Estimated by a model fitted to DFT

Task: estimate the ML-estimated HSE06 result for interstitial Cu next to interstitial N in monoclinic HfO2 (remark: shallow levels aren't counted).
Answer: transition level above valence band (+1/0) 2.53 eV